## Ag2 Ga3 La1 S7 (P-4n2), v_S×, S-rich
ML-r2SCAN+rVV10 results
formation energy: 2.16 eV

## MoTe2 monolayer/ZrSiSe
ML-r2SCAN+rVV10 with HSE06 band edges results
remark: this method failed a lab check
Schottky barrier Φ_n: 1.16 eV

## S0.81Ge0.12Ga0.07 glass
ML-HSE06 hybrid DFT results
remark: a learned potential made the glass
estimated bandgap energy with band tails omitted: 2.76 eV

## Ra4Ti6Cd7Pt8 (I4/mcm)
ML-r2SCAN meta-GGA results
shear modulus: 23.4 GPa

## Ba1 O4 Si1 Sr1 (Pm)
ML-r2SCAN meta-GGA results
remark: without LO-TO splitting
highest optical phonon frequency at Γ: 939 1/cm

## SnS monolayer/ZrSiTe
ML-r2SCAN+rVV10 with HSE06 band edges results
remark: this method failed a lab check
Schottky barrier Φ_n: 1.72 eV

## NdV2Co2 (Fddd), (111) surface
ML-r2SCAN meta-GGA results
work function Φ: 3.02 eV

## amorphous N oxynitride with 73% N
ML-r2SCAN+rVV10 results
remark: a learned potential made the glass
energy of formation: -0.58 eV atom⁻¹